Q: What does ML-r2SCAN give for Sn2SbTe4 in No. 65?
A: The resistivity at 300 K is 69 μΩ cm.